C$_5$H$_{14}$Cl$_2$N$_2$O$_3$Pd (P$\bar{1}$) by ML-r2SCAN+rVV10 -> hole mass 18.6 m_e
Ge$_5$H$_9$N$_2$O$_4$P (P4/mbm) by ML-r2SCAN+rVV10 -> hole mass 1.13 m_e
Tl$_2$Y$_4$Sn$_2$S$_{11}$ (P4/ncc) by ML-r2SCAN+rVV10 -> hole mass 1.67 m_e
C$_{11}$H$_8$IN$_3$O$_2$ (P$\bar{1}$) by ML-r2SCAN+rVV10 -> hole mass 6.1 m_e
B$_5$H$_{33}$C$_{10}$ (P2/m) by ML-r2SCAN -> hole mass 8.3 m_e
CsLi3Se2 (C2/m) by ML-r2SCAN -> hole mass 1.40 m_e
Ba$_3$Sc$_2$NpO$_9$ (P$\bar{3}$m1) by ML-r2SCAN -> hole mass 9.7 m_e
Mg(H2PO4)2·4H2O (P-1) by ML-r2SCAN+rVV10 -> hole mass 18.0 m_e
Ni$_3$In$_2$O$_6$ (R3m) by ML-r2SCAN -> hole mass 4.1 m_e
C$_{10}$H$_{10}$CaO$_8$S$_2$ (P2$_1$) by ML-r2SCAN+rVV10 -> hole mass 6.7 m_e
La$_7$InAl$_7$VO$_{24}$ (P1) by ML-r2SCAN -> hole mass 20.8 m_e
KAlMo2O8 (Pbcn) by ML-r2SCAN -> hole mass 4.8 m_e
In$_2$GeBi$_4$S$_3$O$_7$ (Pna2$_1$) by ML-r2SCAN+rVV10 -> hole mass 1.54 m_e
Co(SO$_4$)F (P$\bar{1}$) by ML-r2SCAN+U -> hole mass 5.2 m_e
LiBiGeSe$_4$ (C2/m) by ML-r2SCAN+rVV10 -> hole mass 0.73 m_e
Mg$_5$AlCrW$_2$O$_{13}$ (P$\bar{1}$) by ML-r2SCAN+U -> hole mass 8.5 m_e
Na2(HF)(BF4)F (Cm) by ML-r2SCAN -> hole mass 20.8 m_e
ZnBr$_2$·2H$_2$O (C2/m) by ML-r2SCAN+rVV10 -> hole mass 1.46 m_e
Cs$_2$Au$_2$NpSe$_4$ (C222) by ML-r2SCAN+rVV10 -> hole mass 1.23 m_e
NaSbF$_6$ (Fm$\bar{3}$m) by ML-r2SCAN+U -> hole mass 12.6 m_e
Cd$_3$NI$_2$Br (Pm) by ML-r2SCAN+rVV10 -> hole mass 0.92 m_e
Pb4Zr3TiO12 (I4mm) by ML-r2SCAN -> hole mass 0.71 m_e
Li$_4$Sc$_3$AlS$_8$ (R$\bar{3}$m) by ML-r2SCAN -> hole mass 0.84 m_e
Cd14SnSe16 (P-421m) by ML-r2SCAN+rVV10 -> hole mass 0.91 m_e